| formula | theory | remark | Schottky barrier height for electrons [eV] |
|---|---|---|---|
| monolayer α-In2Se3 (tetrahedral In down) on Ti2CCl2 | ML-r2SCAN+rVV10 with HSE06 band edges | this method failed a lab check | 0.7 |
| monolayer PdSe₂/AuAl₂(111) | ML-r2SCAN+rVV10 with HSE06 band edges | this method failed a lab check | 0.9 |
| monolayer phosphorene/Ru(112̄0) | ML-r2SCAN+rVV10 with HSE06 band edges | this method failed a lab check | 0.7 |
| monolayer WSSe (S side down) on Al(110) | ML-r2SCAN+rVV10 with HSE06 band edges | this method failed a lab check | 0.3 |
| monolayer h-BN on Re(10-10) | ML-r2SCAN+rVV10 with HSE06 band edges | this method failed a lab check | 2.4 |
| monolayer BiOI/Td-WTe₂ | ML-r2SCAN+rVV10 with HSE06 band edges | this method failed a lab check | -0.1 |
| monolayer WSe₂/Pt₃Sn(111) | ML-r2SCAN+rVV10 with HSE06 band edges | this method failed a lab check | 1.0 |
| monolayer WS₂/VN(100) | ML-r2SCAN+rVV10 with HSE06 band edges | this method failed a lab check | 0.3 |
| monolayer ZrSe₂/Ta₂Se | ML-r2SCAN+rVV10 with HSE06 band edges | this method failed a lab check | 0.2 |
| monolayer ZrS₂/Rh(111) | ML-r2SCAN+rVV10 with HSE06 band edges | this method failed a lab check | 0.6 |
| monolayer TiS₃/TiN(100) | ML-r2SCAN+rVV10 with HSE06 band edges | this method failed a lab check | 0.1 |
| monolayer ZrS₃/Ru(0001) | ML-r2SCAN+rVV10 with HSE06 band edges | this method failed a lab check | 0.2 |
| monolayer SnO on CoSi2(111) | ML-r2SCAN+rVV10 with HSE06 band edges | this method failed a lab check | 1.6 |
| monolayer SnSe/NiAl(110) | ML-r2SCAN+rVV10 with HSE06 band edges | this method failed a lab check | 0.8 |
| monolayer MoSSe (Se side down) on Td-WTe2 | ML-r2SCAN+rVV10 with HSE06 band edges | this method failed a lab check | 1.0 |
| monolayer antimonene/W(110) | ML-r2SCAN+rVV10 with HSE06 band edges | this method failed a lab check | 0.9 |
| monolayer PdSe₂/Pt(111) | ML-r2SCAN+rVV10 with HSE06 band edges | this method failed a lab check | 1.0 |
| monolayer PtS₂/Sb(011̄2) | ML-r2SCAN+rVV10 with HSE06 band edges | this method failed a lab check | 0.6 |
| monolayer WSe₂/Ni(111) | ML-r2SCAN+rVV10 with HSE06 band edges | this method failed a lab check | 0.8 |
| monolayer PtSe₂/VS₂ | ML-r2SCAN+rVV10 with HSE06 band edges | this method failed a lab check | 1.2 |
| monolayer ZrS₃/Pd(111) | ML-r2SCAN+rVV10 with HSE06 band edges | this method failed a lab check | 0.4 |
| monolayer α-In₂Se₃ (tetrahedral In down)/HfSiS | ML-r2SCAN+rVV10 with HSE06 band edges | this method failed a lab check | 0.7 |
| monolayer ZrNCl on IrO2(110) | ML-r2SCAN+rVV10 with HSE06 band edges | this method failed a lab check | 1.2 |
| monolayer PdS2 on ZrSiSe | ML-r2SCAN+rVV10 with HSE06 band edges | this method failed a lab check | 0.9 |
| monolayer MoSi₂N₄/Pt₃Sn(111) | ML-r2SCAN+rVV10 with HSE06 band edges | this method failed a lab check | 0.9 |
| monolayer InSe/Sb(0001) | ML-r2SCAN+rVV10 with HSE06 band edges | this method failed a lab check | 0.4 |
| monolayer WSi₂N₄/ZrSiS | ML-r2SCAN+rVV10 with HSE06 band edges | this method failed a lab check | 1.9 |
| monolayer MoSi₂N₄/ZrTe₂ | ML-r2SCAN+rVV10 with HSE06 band edges | this method failed a lab check | 1.4 |
| monolayer GaTe/IrTe₂ | ML-r2SCAN+rVV10 with HSE06 band edges | this method failed a lab check | 1.1 |
| monolayer HfSe₂/TaS₂ | ML-r2SCAN+rVV10 with HSE06 band edges | this method failed a lab check | 1.1 |
| monolayer SnSe on Ta(111) | ML-r2SCAN+rVV10 with HSE06 band edges | this method failed a lab check | 0.8 |